Formula  Symmetry  Case  Theory  Remark  Result
B₆O(0001) deposited on CaMg₂Bi₂(0001)  -  -  ML-r²SCAN+rVV10 with HSE06 band edges  -  valence band lineup (B₆O measured from CaMg₂Bi₂) -2.6 eV
Bi₃SeCl₇  P3m1  -  ML-r²SCAN+rVV10  -  estimated bandgap 2.8 eV
ZrAl6GeAs8  P-421m  (104) surface  ML-r2SCAN  -  E_vac − E_VBM 5.1 eV
Ga₀.₇₅In₀.₂₅As/Ga₀.₁₈₇₅In₀.₈₁₂₅As interface, strained to In₀.₀₄₅Ga₀.₉₅₅As (001)  -  -  ML-HSE06+SOC  this method failed a lab check  valence band lineup (In₀.₂₅Ga₀.₇₅As measured from In₀.₈₁₂₅Ga₀.₁₈₇₅As) -0.2 eV
CaY₂Ni₄Tl₂  C2/m  -  ML-r2SCAN  -  bare plasma frequency ω_pl 3.2 eV
CsNa₂VO₄  I-42m  temperature: 300  ML-r2SCAN  -  κ_L (avg., isotopically pure, 300 K, r2SCAN-BTE) 1.9 W/(m K)
Ag₃NbS₄ (110) surface  Pmn2₁  -  ML-r2SCAN  -  surface energy σ 0.2 J m-2
Zr₆Rh₁₆Al₇  Fm-3m  -  ML-r2SCAN  -  bare plasma frequency ω_pl 2.4 eV
body-centered cubic Al  -  dilute-limit Au incorporation  ML-r2SCAN  -  ΔH_sol (elemental solute reference) -0.5 eV
Tl₄Br₉Cl₃  P2₁/c  neutral vacancy on the Br sublattice (V_Br), Br-rich  ML-r²SCAN+rVV10  -  formation energy 0.9 eV
stack with a mixed oxide of dysprosium (50%) and zirconium (50%) between amorphous SiO₂ and amorphous HfO₂ at a coverage of 10.9×10¹⁴ cations/cm²  -  -  ML-r2SCAN  a learned potential made the glass; this method failed a lab check; the HfO2 is largely crystalline  threshold voltage shift -0.23 V
K2MnO4  Pnma  -  ML-r²SCAN+U  -  modulus of rigidity (G) 15 GPa
Ag₂CuSb  P4/mmm  -  ML-rev-vdW-DF2  -  heat of formation 0.1 eV atom⁻¹
Y₃Fe₂BeB₆  Cmmm  -  ML-r2SCAN  -  estimated bandgap 0.0 eV
amorphous hafnium silicon titanium barium oxide (Hf₀.₄₉Si₀.₂₂Ti₀.₁₅Ba₀.₁₄O₁.₈₆)  -  -  ML-r²SCAN+rVV10  a learned potential made the glass  mass density 6.3 g/cm3
Rh₂PtGa  P4/mmm  -  ML-r2SCAN  -  bare plasma frequency ω_pl 5.6 eV
In₀.₆₈₇₅Ga₀.₃₁₂₅As₀.₆₂₅P₀.₃₇₅/Al₀.₃₁₂₅In₀.₆₈₇₅As interface, strained to In₀.₅₆₂₅Ga₀.₄₃₇₅As (001)  -  -  ML-HSE06+SOC  this method failed a lab check  conduction band lineup (In₀.₆₈₇₅Al₀.₃₁₂₅As measured from In₀.₆₈₇₅Ga₀.₃₁₂₅As₀.₆₂₅P₀.₃₇₅) 0.2 eV
Mg₄Ir₇Sb₆  Im-3m  -  ML-LDA  -  heat of formation -0.4 eV atom⁻¹
amorphous Sb60Si25Mg15 oxide  -  -  ML-r²SCAN with HSE06's shift  a learned potential made the glass; this method failed a lab check  estimated optical band gap (Tauc) 3.4 eV
Sr₃CaPd₂  C2/m  neutral vacancy on the Pd sublattice (V_Pd), Pd-rich  ML-r2SCAN  -  formation energy 1.2 eV
LiTl₃O₂  C2/m  substitutional N impurity at the O site (N_O)  ML-r²SCAN with HSE06 band edges  further charges may be stable  ε(0/−) − E_v 0.7 eV
KBS₃  P2₁/c  vacancy on the K sublattice (V_K), in the growth that favours it most  ML-r²SCAN+rVV10 with HSE06 band edges  further charges may be stable  formation energy with the Fermi level at midgap -0.2 eV
SrGa₂Ge₂O₈  P2₁/c  substitutional Mg impurity at the Ga site (Mg_Ga)  ML-r²SCAN with HSE06 band edges  further charges may be stable  ε(0/−) − E_v 2.0 eV
ThCoGa₄  Cmcm  neutral vacancy on the Co sublattice (V_Co), Co-rich  ML-r2SCAN  -  formation energy 0.8 eV
Ba₂PbO₄ (021) surface  P-1  -  ML-r²SCAN+rVV10  -  surface energy σ 0.8 J m-2
TeSe₂  R-3m  substitutional As impurity at the Se site (As_Se), in the growth that favours it most  ML-r²SCAN+rVV10 with HSE06 band edges  further charges may be stable  formation energy with the Fermi level at midgap 0.7 eV
Zr₃Sc₂TaAlCo₂C₃ (001) surface  Imm2  -  ML-r2SCAN  -  E_ads(H) from r2SCAN -1.0 eV
Nd₂O₃(0001) on top of SrWO₄(001)  -  -  ML-r²SCAN+rVV10  this method failed a lab check  W_sep 1.3 J m-2
CaZrO₃(100) covered by SmRh(110)  -  -  ML-r²SCAN+rVV10 with HSE06 band edges  this method failed a lab check; 4f levels left out  electron injection barrier 1.2 eV
Y/a-HfSiO₄ interface  -  -  ML-r2SCAN  a learned potential made the glass; this method failed a lab check  eWF 3.7 eV
BaPd3P4  Fmmm  -  ML-PBEsol  -  modulus of rigidity (G) 33 GPa
Mg₃WIr₄  I4/mmm  -  ML-r2SCAN  -  incompressibility 204 GPa